A fitted model's guesses for possibly hypothetical materials:

At the ML-r2SCANh level, Tm4AlHS6O2 (space group P-1) shows a static relative permittivity of 14.1.

At the ML-r2SCAN meta-GGA level, Th₁₃N₁₄(011) surface (space group P1̄, #2) shows a γ_surf of 1.28 J m-2.

According to ML-r2SCAN meta-GGA, Ca₂BiTaO₆(100) surface (space group Fd3̄m, #227) has an ionization potential (IP) of 4.84 eV.

At the ML-r2SCAN+rVV10 level, a-Al₀.₆₇Si₀.₁₃P₀.₁₁B₀.₀₉O₁.₆₈ (remark: a learned potential made the glass) shows a density of 2.80 g/cm³.

At the ML-r2SCAN+rVV10 level, amorphous Al28Y13.8O48.8N9.3 (remark: a learned potential made the glass) shows a density of 3.88 g/cm³.

According to ML-r2SCAN with HSE06 band edges, F on O's site in CaFe2O4 (space group P21/c) (remark: further charges may be stable) has an acceptor ionization energy (0/−) of 3.56 eV.

At the ML-r2SCAN meta-GGA level, Sc₆Ge₂PS₃ (space group C2/m, #12) shows a modulus of rigidity of 62 GPa.

At the ML-r2SCAN meta-GGA level, CdAs₂O₄ (space group P4₂/mbc, #135) (temperature: 300 K) shows a lattice contribution to thermal conductivity in the isotopically pure limit of 2.49 W/m-K.